orthorhombic Li2ZrCl6 in Pmm2, No. 25 was studied in ML-r2SCAN meta-GGA, where its m_h equals 2.28 mₑ.